Estimates, from a fitted model

Columns: ML-estimated thermal conductivity [W/(m K)]; ML-estimated modulus of compression [GPa]; ML-estimated maximum zone-centre phonon frequency [cm⁻¹]; ML-estimated Young's modulus [gigapascals]; ML-estimated rigidity modulus [gigapascals]
vanadium copper sulfide VCuS<sub>2</sub>: 1.7 96 414 112 43.2
ruthenium germanide RuGe<sub>2</sub>: 6.1 169 311 221 92
holmium cobalt oxide Ho<sub>1.98</sub>Co<sub>0.02</sub>O<sub>3</sub>: 7.3 153 609 178 68
Mn-Au compound MnAu<sub>3</sub>: 46 135 175 105 37.9
rubidium yttrium tungsten oxide RbYW<sub>2</sub>O<sub>8</sub>: 2.8 107 921 99 38.6
SrSc<sub>2</sub>Si<sub>3</sub>O<sub>10</sub>: 3.8 131 1063 172 64
CdSn0.3Si0.7As2: 2.7 70 402 77 30.4
KScAg<sub>2</sub>TeS<sub>2</sub>: 0.69 42.7 323 51 19.6